However they are worded, all statements below give machine-learned estimates of the named method's results, not calculations or measurements. Some random noise has been added.

Entry for the first-neighbour pair formed by a single Zn adatom and an extra Ni atom on the monolayer in monolayer MoTe2: ML-predicted HSE06 defect-pair binding energy (all species neutral, positive for attraction) = 0.95 eV.
Entry for a pair of adjacent defects in monolayer MoSe2 comprising an added B atom on top of the layer and the Ru adatom: ML-predicted HSE06 neutral complex binding energy = about 0.6 eV.
For Si3N4 containing a single Zr interstitial and the H_N substitutional defect as nearest neighbours, the ML-predicted HSE06 pair binding energy (energy of the isolated neutral defects minus that of the neutral pair) is 2.4 eV.
For N at a site normally held by O and interstitial F side by side in HfZrO4 (remark: all defects neutral), we find the ML-predicted HSE06 pair binding energy to be 0.6 eV.
According to ML-predicted HSE06, the pair binding energy for B occupying one Y site directly beside one N atom in place of a host O atom in bixbyite Y2O3 (remark: all defects neutral) equals 1.02 eV.
Going by ML-predicted HSE06, the neutral complex binding energy for the nearest-neighbour pair of Bi occupying one Al site and In on the Al sublattice in wurtzite AlN should be 0.8 eV.
Going by ML-predicted HSE06, the pair binding energy for a complex of a single Bi atom replacing Hf and a single As atom replacing O at nearest-neighbour separation in monoclinic HfO2 (remark: all defects neutral) should be 4.5 eV.
Property: neutral-pair binding energy; system: a defect pair in Y2O3 (Ia-3) with Au occupying one Y site next to La at a site normally held by Y; ML-predicted HSE06 value: 0.3 eV.
For Fe at a site normally held by Zn paired with the C_i defect at nearest-neighbour distance in zinc-blende ZnS, we find the ML-predicted HSE06 binding energy (cost of moving the two defects far apart, all species neutral) to be 4.05 eV.
With ML-predicted HSE06, the pair binding energy for an extra N atom on the monolayer paired with C at a site normally held by S at nearest-neighbour distance in monolayer WS2 (remark: all defects neutral) is 2.6 eV.
As for the V_O defect and an extra Ru atom between lattice sites in adjacent positions in the HfSiO4 lattice, the defect-pair binding energy (all species neutral, positive for attraction) with ML-predicted HSE06 comes out at about 3.47 eV.
Applied to the nearest-neighbour pair of one Fe atom in an interstitial position and the Au interstitial in fluorite CeO2, ML-predicted HSE06 gives the neutral binding energy (referenced to the two isolated neutral defects, positive if pairing is favoured) as 2.1 eV.
As for the Pt-on-In substitution in the first coordination shell of S substituting for O in In2O3 (Ia-3), the pair stabilization energy (energy saved by combining two neutral defects into a neutral complex) with ML-predicted HSE06 comes out at 0.68 eV.
If you need the pair binding strength (energy by which the neutral pair lies below its separate neutral constituents) for one La atom in place of a host Al atom next to H occupying one N site in wurtzite AlN, ML-predicted HSE06 gives about 2.44 eV.
